Q: What does ML-HSE06 with spin-orbit coupling where it matters, averaged at 300 K, over all directions give for Ag2SnTe2S (Cmc21)?
A: The avg. mh* at the HSE06 level is 0.66 m0.

Q: What does ML-r2SCAN give for Ba2Sc12SiGe4 (Amm2)?
A: The estimated Eg is 0.00 eV.

Q: What does ML-r2SCAN give for the MnMgB₄(081) surface (Cmmm, orthorhombic)?
A: The surface energy γ is 2.33 J/m².

Q: What does ML-HSE06 + SOC give for InₓGa₁₋ₓAs (x = 0.875)/Al₀.₃₁₂₅Ga₀.₆₈₇₅As₀.₃₇₅Sb₀.₆₂₅ on a (001) GaSb substrate (remark: this method failed a lab check)?
A: The valence band discontinuity ΔEv (positive if higher in In₀.₈₇₅Ga₀.₁₂₅As) is -0.32 eV.

Task: estimate the ML-r2SCAN result for a Tc/a-ZrO₂ stack (remark: a learned potential made the glass).
Answer: work of adhesion Wad for rigid separation 2.80 J/m²

Task: estimate the ML-r2SCANh result for Au₃GdO₆ (P1, triclinic).
Answer: heat of formation -1.06 eV per atom

Task: estimate the ML-HSE06 result for a nitrogen-on-gallium antisite (N_Ga) in ordered Ga₀.₂₅Al₀.₇₅N (P4̄3m, cubic) (remark: further charges may be stable).
Answer: (+/0) level relative to the valence band maximum 2.30 eV

Q: What does ML-r2SCAN give for a Sc₃Ga/a-Al₂O₃ stack (remark: a learned potential made the glass)?
A: The work of adhesion Wad for rigid separation is 3.81 J/m².

Q: What does ML-r2SCAN+rVV10 give for ReCs₂ClH₅ (I4mm, tetragonal)?
A: The estimated Eg is 2.50 eV.

Task: estimate the ML-r2SCAN result for a neutral nitrogen vacancy defect (Vac_N) in ZrNBr (R3̄m, rhombohedral) (N-rich limit).
Answer: ΔEf 3.84 eV

Task: estimate the ML-r2SCAN result for the tetragonal SnP(213) surface.
Answer: surface energy γ 0.46 J/m²

Q: What does ML-r2SCAN give for Cu₆TmCa₂Ge₆ (Fmmm, orthorhombic)?
A: The heat of formation is -0.40 eV per atom.

Task: estimate the ML-r2SCAN result for the (101) surface of LaPdZn6 (P4/mmm).
Answer: Ead of H using r²SCAN -0.35 eV

Q: What does ML-r2SCAN give for AuBiOTe (Cmme, orthorhombic) (remark: without LO-TO splitting)?
A: The highest optical phonon frequency at Γ is 411 cm⁻¹.

Task: estimate the ML-r2SCAN result for YPdPtAl (P63mc).
Answer: shear elastic modulus 44.7 GPa

Task: estimate the ML-r2SCAN result for La4AsO4I (C2/m).
Answer: r2SCAN electronic dielectric constant 6.12

Task: estimate the ML-r2SCAN result for Sn₃TlLiGeBr₆F₆ (P312, trigonal).
Answer: hole effective mass 1.39 m0

Task: estimate the ML-r2SCAN result for the trirutile Ta₂ZnO₆(100) surface.
Answer: surface energy γ 1.14 J/m²

Q: What does ML-r2SCAN+rVV10 with HSE06 band edges give for a bismuth vacancy defect (Vac_Bi) in Bi₂MgCs₄ (Pbca, orthorhombic) (remark: further charges may be stable)?
A: The (+/0) level relative to the valence band maximum is 0.84 eV.

Task: estimate the ML-r2SCAN result for glassy Sn₂₉Ge₁₅Se₅₆ (at.%) (remark: a learned potential made the glass).
Answer: static k value 24.6

Q: What does ML-r2SCAN on a learned potential's paths give for oxygen vacancy migration in Fr₃TeO₃At (P3, trigonal) (ion charge: -2, path: the easiest)?
A: The barrier height for migration is 0.42 eV.

Task: estimate the ML-HSE06 result for KCoPuCl6 (C2).
Answer: estimated Eg 3.14 eV

Task: estimate the ML-r2SCAN+rVV10 result for glassy (Ga₂O₃)₀.₃₃₃(SnO₂)₀.₅₅₁(Al₂O₃)₀.₁₁₆ (remark: a learned potential made the glass).
Answer: mass density 5.63 g/cm^3

Task: estimate the ML-r2SCAN result for the Pu₃O₄Te(107) surface (P4/mmm, tetragonal).
Answer: vacuum work function 3.49 eV